Machine-learning estimates, not calculations

compound & system & functional & remark & +2/+1 charge-state transition energy above the VBM [eV] \\
\hline
wurtzite AlN & sulfur on the nitrogen site beside rhenium on the aluminum site & ML-predicted HSE06 & shallow levels aren't counted & 2.43 \\